Estimates for ideal, clean interfaces

ML-estimated r2SCAN+rVV10 run on LiBr(100) grown on CdF₂(111) finished: work of separation = 0.43 J m-2
ML-estimated r2SCAN+rVV10 run on MgPd(110) grown on YOF(0001) (remark: this method failed a lab check: work of separation) finished: work of separation = 0.6 J m-2
ML-estimated r2SCAN+rVV10 run on Ti₂O(0001) grown on NbGe₂(0001) finished: work of separation = 4.75 J m-2
ML-estimated r2SCAN+rVV10 run on ScRh₃(111) grown on ScNi₂(111) finished: work of separation = 4.27 J m-2
ML-estimated r2SCAN+rVV10 run on Mo(100) grown on K₃Bi(0001) (remark: this method failed a lab check: work of separation) finished: work of separation = 0.78 J m-2
ML-estimated r2SCAN+rVV10 run on WP₂(010) grown on Mo(110) finished: work of separation = 3.36 J m-2
ML-estimated r2SCAN+rVV10 run on Pd₃B(110) grown on HgIn(01-12) finished: work of separation = 2.23 J m-2
ML-estimated r2SCAN+rVV10 run on Pt(111) grown on Ba₂TiO₄(001) (remark: this method failed a lab check: work of separation) finished: work of separation = 0.96 J m-2
ML-estimated r2SCAN+rVV10 run on Fe₃C(110) grown on NdPt₂(111) finished: work of separation = 3.47 J m-2
ML-estimated r2SCAN+rVV10 run on CaTi₂O₄(001) grown on Na(110) finished: work of separation = 0.57 J m-2
ML-estimated r2SCAN+rVV10 run on Ho(0001) grown on BP(110) (remark: this method failed a lab check: work of separation) finished: work of separation = 3.11 J m-2
ML-estimated r2SCAN+rVV10 run on R-3m PdCoO2(0001) on I4/mmm Ba2SnO4(001) (remark: this method failed a lab check: work of separation) finished: work of separation = 1.2 J m-2
ML-estimated r2SCAN+rVV10 run on BaPd(111) grown on CuS(0001) finished: work of separation = 1.66 J m-2
ML-estimated r2SCAN+rVV10 run on Pnnm PtGe2(110) on Fddd Sc2Te3(001) (remark: this method failed a lab check: work of separation) finished: work of separation = 0.64 J m-2
ML-estimated r2SCAN+rVV10 run on Ni₃Sn₄(100) grown on AgAuF₄(110) (remark: this method failed a lab check: work of separation) finished: work of separation = 1.65 J m-2
ML-estimated r2SCAN+rVV10 run on Ta₅Ge₃(110) grown on TaIr₃(100) finished: work of separation = 5.67 J m-2
ML-estimated r2SCAN+rVV10 run on Co₂MnSi(110) grown on Ta(111) finished: work of separation = 4.26 J m-2
ML-estimated r2SCAN+rVV10 run on Cc Cu2SiSe3(010) on R-3m NaYS2(10-14) finished: work of separation = 0.64 J m-2
ML-estimated r2SCAN+rVV10 run on Nb₅N₆(10-12) grown on Ag(111) finished: work of separation = 1.49 J m-2
ML-estimated r2SCAN+rVV10 run on Ag₂MoO₄(111) grown on hexagonal BN(0001) finished: work of separation = 0.37 J m-2
ML-estimated r2SCAN+rVV10 run on CuAu₃(100) grown on Sr₂Nb₅O₉(001) finished: work of separation = 1.57 J m-2
ML-estimated r2SCAN+rVV10 run on YAg(110) grown on TiGa₃(001) finished: work of separation = 2.51 J m-2
ML-estimated r2SCAN+rVV10 run on Cu₂GeTe₃(010) grown on CrN(100) (remark: this method failed a lab check: work of separation) finished: work of separation = 0.77 J m-2
ML-estimated r2SCAN+rVV10 run on Zr₅Te₄(110) grown on tetragonal BaTiO₃(100) (remark: this method failed a lab check: work of separation) finished: work of separation = 1.32 J m-2
ML-estimated r2SCAN+rVV10 run on Mo(110) grown on PtSi(011) finished: work of separation = 3.72 J m-2
ML-estimated r2SCAN+rVV10 run on ZrW₂(110) grown on HfB₁₂(110) finished: work of separation = 6.89 J m-2
ML-estimated r2SCAN+rVV10 run on Hf₃Te₂(001) grown on Sr₂NI(10-14) (remark: this method failed a lab check: work of separation) finished: work of separation = 0.38 J m-2
ML-estimated r2SCAN+rVV10 run on I41/amd Sn(101) on Im-3m Fe(100) finished: work of separation = 3.01 J m-2
ML-estimated r2SCAN+rVV10 run on YPt₃(100) grown on MoSi₂(001) finished: work of separation = 4.66 J m-2
ML-estimated r2SCAN+rVV10 run on Ga(010) on ReB2(10−10) (rhenium diboride structure) (remark: this method has passed no lab check, and failed one on pairs that react) finished: work of separation = 3.13 J m-2
ML-estimated r2SCAN+rVV10 run on Bi(0001) grown on YMg(100) finished: work of separation = 1.79 J m-2
ML-estimated r2SCAN+rVV10 run on AgInTe₂(110) grown on ScNiBi(110) finished: work of separation = 1.6 J m-2